| compound | method | remark | mass per unit volume [g cm⁻³] |
|---|---|---|---|
| glassy Co₀.₇₁Hf₀.₁₄La₀.₀₉Ni₀.₀₆ | ML-r2SCAN | a learned potential made the glass | 9.6 |
| Ta₀.₄₇Sc₀.₃₃Hf₀.₂Ox glass | ML-r2SCAN+rVV10 | a learned potential made the glass | 7.2 |
| amorphous Ge87Sc13 oxide | ML-r2SCAN+rVV10 | a learned potential made the glass | 3.8 |
| Ba₀.₅₂Ge₀.₂₇Zr₀.₂₁Ox glass | ML-r2SCAN+rVV10 | a learned potential made the glass | 5.1 |
| amorphous Fe52P26Co13B9 | ML-r2SCAN | a learned potential made the glass | 6.8 |
| La₀.₇Si₀.₃Ox glass | ML-r2SCAN+rVV10 | a learned potential made the glass | 5.4 |
| amorphous Al42Si33Y20B5 oxynitride with 40% N | ML-r2SCAN+rVV10 | a learned potential made the glass | 3.5 |
| glassy Co₀.₆₃Al₀.₁₄Hf₀.₁₄P₀.₀₉ | ML-r2SCAN | a learned potential made the glass | 9.0 |
| Sb₀.₇₂S₀.₂₃Si₀.₀₅ glass | ML-r2SCAN+rVV10 | a learned potential made the glass | 5.3 |
| Hf₀.₆₂Sc₀.₂₂Al₀.₁₆Ox glass | ML-r2SCAN+rVV10 | a learned potential made the glass | 7.6 |
| Si₀.₆₈Al₀.₂₃In₀.₀₉Ox glass | ML-r2SCAN+rVV10 | a learned potential made the glass | 2.7 |
| amorphous Sb14As8Se78 | ML-r2SCAN+rVV10 | a learned potential made the glass | 4.6 |
| glassy Co₀.₆₅Hf₀.₁₉B₀.₀₉Si₀.₀₇ | ML-r2SCAN | a learned potential made the glass | 10.2 |
| silicon zirconium oxynitride glass (Si₀.₇₂Zr₀.₂₈O₀.₇₆₂N₀.₈₂₅) | ML-r2SCAN+rVV10 | a learned potential made the glass | 3.6 |
| P₀.₄₂Sr₀.₃₁Hf₀.₂₂Si₀.₀₅Ox glass | ML-r2SCAN+rVV10 | a learned potential made the glass | 4.5 |
| zirconium silicon oxynitride glass (Zr₀.₅₄Si₀.₄₆O₁.₀₆₃N₀.₆₂₄) | ML-r2SCAN+rVV10 | a learned potential made the glass | 4.4 |